Surrogate-model predictions

compound; space group; case; functional; remark; result
diamond cubic Si; Fd-3m; Cd_Si-Zn_Si complex; estimated HSE06; shallow levels aren't counted; ε(-1/-2) − E_V 0.86 eV
monoclinic ZrO2; P21/c; complex of an extra O atom between lattice sites and a single N atom replacing O at nearest-neighbour separation; estimated HSE06; shallow levels aren't counted; E(+1/-1) − E_VBM 2.57 eV
HfO2; Pca21; Ru interstitial in charge state +2, polar orthorhombic; ML-predicted HSE06; -; migration energy 3.33 eV
4H-SiC; -; vacancy-assisted Ta on Si sites (with V_Si) with charge +2; ML-estimated r2SCAN; -; long-range migration barrier 5.35 eV